NaAlHf₂O₆ in C2/c by ML-DFT (r2SCAN) (remark: without LO-TO splitting) -> ω_max(Γ) 842 cm-1
VNi2Ga on InGaP2(001) by ML-DFT (r2SCAN) -> areal energy density of the interface 0.2 J m⁻²
amorphous As51Sr43La6 oxynitride with 20% N by ML-hybrid DFT (HSE06) (remark: a learned potential made the glass) -> predicted E_gap (incl. tail states) 3.8 eV
SrPt₂S₃ (100) in P4₁2₁2 by ML-DFT (r2SCAN) -> E_vac − E_VBM 4.3 eV
K₂CeLaS₄ in P2/m by ML-hybrid DFT (HSE06) -> predicted VBM–CBM gap 3.0 eV
CsK₂CuO₂ in I4/mmm by ML-r²SCAN+rVV10 -> hole effective mass 5 m_0
Rb2Tl2HgMn5Te8 in Pccm by ML-r²SCAN+rVV10 -> bulk modulus B_0 22 GPa
Al₀.₉La₀.₁O₁.₅/1L WSe₂ by ML-r²SCAN with hybrid band edges (remark: a learned potential made the glass; this method failed a lab check) -> conduction band offset E_c(insulator) − E_c(semiconductor) 1.7 eV
amorphous Al66Ti29Ni5 oxide by ML-r²SCAN with HSE06's shift (remark: a learned potential made the glass; this method failed a lab check) -> predicted optical band gap (Tauc) 4.3 eV
Rb₃SrZn₂F₉ in P3̄m1 by ML-DFT (r2SCAN) -> shear modulus μ 28 GPa
Rh in Al at 400 K by ML-DFT (r2SCAN) -> Gibbs energy of GB segregation -0.5 eV
AlAs(110)–LaPt₅ interface by ML-r²SCAN with HSE06 band edges (remark: this method failed a lab check) -> n-type Schottky barrier 0.9 eV